Values estimated by a neural network

* Re2Ni3Ge in P63/mmc: ML-r2SCAN meta-GGA R at λ = 633 nm 58 %
* CaEuTi₈Cu₂Se₄ in P3: ML-r2SCAN meta-GGA R at λ = 633 nm 47 %
* HfScGa₃Ru₂Pt₉ in P3m1: ML-r2SCAN meta-GGA R at λ = 633 nm 58 %
* V₃In₉Ir₄S₂₄ in P6₃22: ML-r2SCAN meta-GGA R at λ = 633 nm 30 %
* Ta₂TiP₆ in P6/mmm: ML-r2SCAN meta-GGA R at λ = 633 nm 48 %
* Sc₄PS₂ in C2/m: ML-r2SCAN meta-GGA R at λ = 633 nm 41 %
* BaLaSi in Pnma: ML-r2SCAN meta-GGA R at λ = 633 nm 45 %
* Sc₂CN₂ in Cmce: ML-r2SCAN meta-GGA R at λ = 633 nm 28 %
* Ir2Si in I4/mcm: ML-r2SCAN meta-GGA R at λ = 633 nm 53 %
* In2Cu3Si in P63/mmc: ML-r2SCAN meta-GGA R at λ = 633 nm 75 %
* ScYAg₂Bi₄ in P4mm: ML-r2SCAN+rVV10 R at λ = 633 nm 57 %
* ScRh₆GeAs₃ in P-6m2: ML-r2SCAN meta-GGA R at λ = 633 nm 51 %
* TaAl2Cu5Ni6Pd in I-4m2: ML-r2SCAN meta-GGA R at λ = 633 nm 62 %
* Ti₂Ni₂Pd in P4/mbm: ML-r2SCAN meta-GGA R at λ = 633 nm 51 %
* LaAuZn₃ in Cmcm: ML-r2SCAN meta-GGA R at λ = 633 nm 64 %
* Hf₁₂AuAg₃ in P4/mmm: ML-r2SCAN meta-GGA R at λ = 633 nm 64 %
* V₈Sb₃Mo₄P in P-3m1: ML-r2SCAN meta-GGA R at λ = 633 nm 58 %
* Hf₃RhAg₂ in Cmmm: ML-r2SCAN meta-GGA R at λ = 633 nm 58 %
* V₂NiB₆ in Pbam: ML-r2SCAN meta-GGA R at λ = 633 nm 53 %
* Mn2Hf3Te6 in C2/m: ML-r2SCAN+rVV10 R at λ = 633 nm 35 %
* TbRu₂CSn in Cmcm: ML-r2SCAN meta-GGA R at λ = 633 nm 48 %
* Lu₅S₈ in F-43m: ML-r2SCAN meta-GGA R at λ = 633 nm 12 %
* LaCu₆Al₆ in Immm: ML-r2SCAN meta-GGA R at λ = 633 nm 59 %
* Sc₆Pd₅Fe in P2/m: ML-r2SCAN meta-GGA R at λ = 633 nm 55 %